Estimates, from a fitted model

# ML-estimated band gap [eV]; ML-estimated enthalpy of formation from the elements [eV atom⁻¹]; ML-estimated Debye temperature θ_D [K]; ML-estimated bulk modulus K [GPa]; ML-estimated Young modulus [GPa]
Sn<sub>0.95</sub>Na<sub>0.05</sub>AlBO<sub>4</sub>: 3.80, -2.60, 480, 80, 132
EuCu2SnTe4: 0.92, -0.62, 175, 38, 44.8
Sn<sub>0.9</sub>Ge<sub>0.1</sub>Se: 0.84, -0.43, 190, 34, 42.7
Eu0.8Ba0.2CdGeSe4: 2.20, -1.06, 190, 37, 43.9
Zn<sub>2</sub>SrTe<sub>3</sub>: 1.77, -0.97, 194, 36, 48.0
YBi2Br0.08Cl0.92O4: 2.49, -2.19, 295, 76, 95
GaAs<sub>0.89</sub>Sb<sub>0.11</sub>: 1.10, -0.38, 331, 71, 107
Mg<sub>2</sub>SrAs<sub>2</sub>: 1.69, -1.08, 346, 49, 89
Cu<sub>1.89</sub>Ni<sub>0.11</sub>O: 2.39, -0.62, 196, 120, 30.7
Ag<sub>3</sub>PSe<sub>3</sub>: 1.99, -0.15, 132, 30, 21.6
Ag<sub>4</sub>Al<sub>2</sub>Yb<sub>2</sub>Te<sub>3</sub>Se<sub>5</sub>: 1.40, -0.88, 166, 46, 44.5
Ir<sub>4</sub>SrS<sub>8</sub>: 1.14, -0.73, 320, 130, 153
GaAlK<sub>2</sub>Se<sub>4</sub>: 2.95, -1.23, 193, 23, 31.3
CsInTe0.5Se1.5: 2.37, -1.01, 131, 18, 23.0
Cd<sub>0.97</sub>Hg<sub>0.03</sub>Al<sub>4</sub>Sb<sub>4</sub>S: 1.43, -0.38, 256, 56, 66
La<sub>0.53</sub>Bi<sub>1.47</sub>O<sub>3</sub>: 2.58, -1.90, 257, 70, 86
Cu2GeSSe2: 1.15, -0.32, 267, 70, 71
Ag<sub>3</sub>SBr<sub>0.19</sub>I<sub>0.81</sub>: 1.04, -0.19, 137, 44, 29.1
EuSe3Si: 2.02, -1.34, 206, 38, 47.8
Sr<sub>3</sub>Cs<sub>2</sub>P<sub>4</sub>O<sub>14</sub>: 6.60, -2.96, 318, 42, 56
orthorhombic CuO<sub>3</sub>Tb (Pnma, orthorhombic): 1.11, -2.33, 436, 160, 179
La<sub>2</sub>NCl<sub>2.4</sub>F<sub>0.6</sub>: 3.89, -2.75, 263, 61, 73
SiSbSe<sub>3</sub>: 1.18, -0.39, 201, 33, 37.2
Sb<sub>1.98</sub>Bi<sub>0.02</sub>O<sub>3</sub>: 3.25, -1.45, 264, 30, 53
orthorhombic Na<sub>2</sub>H<sub>8</sub>GaB<sub>5</sub>O<sub>14</sub> (C222<sub>1</sub>, orthorhombic): 5.66, -1.95, 458, 36, 53
Rb<sub>0.95</sub>K<sub>0.05</sub>O<sub>2</sub>: 1.86, -0.97, 178, 21, 19.3
Sr2YSbO6: 4.14, -3.03, 484, 140, 187
NdOI: 4.45, -2.98, 203, 39, 56
Sr3Ti1.99Fe0.01O7: 3.21, -3.41, 527, 150, 210
tetragonal Ag<sub>2</sub>Ba<sub>0.05</sub>Sr<sub>0.95</sub>GeS<sub>4</sub> (I-42m, tetragonal): 1.82, -0.88, 218, 48, 46.7
AsBrS: 2.40, -0.34, 160, 15, 22.7
Sc<sub>4</sub>RbSbSe<sub>8</sub>: 1.15, -1.53, 231, 48, 61